Estimated by a model fitted to DFT

Task: estimate the ML-estimated r2SCAN+rVV10 result for CsCl-type VTc(110) deposited on trigonal BaZnO2(01-12) (remark: this method failed a lab check: work of separation).
Answer: work of separation (WoS) 2.12 J m⁻²

Task: estimate the ML-estimated r2SCAN+rVV10 result for Cmcm HfGe2(001) on Fm-3m ThN(100).
Answer: work of separation (WoS) 1.97 J m⁻²

Q: What does ML-estimated r2SCAN+rVV10 give for 3C-Ag(100) deposited on D0a Cu3Al(001)?
A: The work of separation (WoS) is 2.2 J m⁻².

Q: What does ML-estimated r2SCAN+rVV10 give for cubic TbHg(100) deposited on tetragonal AgYTe2(001) (remark: this method failed a lab check: work of separation)?
A: The work of separation (WoS) is 1.7 J m⁻².

Task: estimate the ML-estimated r2SCAN+rVV10 result for tetragonal PaAs2(001) deposited on face-centered cubic Pt(111).
Answer: work of separation (WoS) 3.23 J m⁻²

Q: What does ML-estimated r2SCAN+rVV10 give for α-Li3N(11-20) deposited on wurtz-stannite Cu2MgSiSe4(010)?
A: The work of separation (WoS) is 1.47 J m⁻².

Q: What does ML-estimated r2SCAN+rVV10 give for cubic LaRh2(110) deposited on full-Heusler Co2FeAl(100)?
A: The work of separation (WoS) is 3.46 J m⁻².

Q: What does ML-estimated r2SCAN+rVV10 give for cubic Laves phase LuIr2(111) deposited on hexagonal close-packed Os(0001)?
A: The work of separation (WoS) is 5.58 J m⁻².

Task: estimate the ML-estimated r2SCAN+rVV10 result for Li(110) on Y-ended YB2(0001) (aluminium diboride structure) (remark: this method has passed no lab check, and failed one on pairs that react).
Answer: interfacial cleavage energy 1.4 J m⁻²

Q: What does ML-estimated r2SCAN+rVV10 give for rhombohedral CaMgC2O6(10-14) deposited on rhombohedral RbTbS2(10-14)?
A: The work of separation (WoS) is 0.44 J m⁻².

Q: What does ML-estimated r2SCAN+rVV10 give for hexagonal Hf5Si3(0001) deposited on face-centered cubic Al(110)?
A: The work of separation (WoS) is 3.39 J m⁻².

Q: What does ML-estimated r2SCAN+rVV10 give for monoclinic TiO(001) deposited on cubic RuAl(110)?
A: The work of separation (WoS) is 3.34 J m⁻².